Compound & Space group & System & Theory & Remark & Result \\
\hline
Mg$_8$B$_5$N$_{10}$F & Imma, orthorhombic & fluorine-site vacancy & ML-r2SCAN with HSE06 band edges & further charges may be stable & (0/+) charge transition level above the VBM 2.8 eV \\
Cr$_2$Mg$_3$O$_9$ & P2$_1$/m, monoclinic & - & ML-HSE06 & without LO-TO splitting & highest-frequency Γ mode without LO–TO splitting 1069 cm-1 \\
C$_6$H$_{10}$N$_4$ & P2$_1$/c, monoclinic & chromium substitutional on hydrogen & an ML model of the study of a defect (r2SCAN, against HSE06's band edges) & further charges may be stable & defect formation energy at mid-gap under the most favorable growth conditions 4.3 eV \\
Tl2NaAcCl6 & P-3m1 & - & ML-r2SCAN+U+rVV10 & - & hole effective mass 2.1 m_0 \\
ReSm$_2$O$_5$ & P4/n, tetragonal & - & ML-r2SCANh & 4f levels left out & estimated E$_g$ 2.0 eV \\
InKSiH$_3$Cl$_2$ & Pna2$_1$, orthorhombic & - & ML-HSE06 & - & estimated E$_g$ 3.3 eV \\
amorphous Al–Si–Ge–O (15.4 at.% Al, 14 at.% Si, 6.5 at.% Ge and 64.1 at.% O) & - & - & ML-r2SCAN+rVV10 & a learned potential made the glass & volumetric mass density 2.9 g cm⁻³ \\
amorphous Ge15Sb7Si12Te66 & - & - & ML-HSE06 & a learned potential made the glass & estimated bandgap without tail states 1.4 eV \\
MgCu$_2$SiSe$_4$ & Pmn2$_1$, orthorhombic & - & ML-r2SCAN, quasi-harmonic to first order & - & direction-averaged linear expansion coefficient α$_L$(300 K) computed with the r2SCAN functional 10 ppm/°C \\
Rh2Si2O7 & C2/m & (11-1) surface & ML-r2SCAN & - & surface energy per unit area 1.4 J m-2 \\
(1 1 0)-oriented PtPdBe$_6$Te$_8$ surface & Pmm2, orthorhombic & - & ML-r2SCAN & - & ionisation energy 5.2 eV \\
AlSb/In$_{0.3125}$Ga$_{0.6875}$As$_{0.4375}$Sb$_{0.5625}$ heterojunction, coherently strained to (001)-oriented GaSb & - & - & ML-HSE06 + spin-orbit coupling & this method failed a lab check & E$_c$(second layer) - E$_c$(first layer) -0.9 eV \\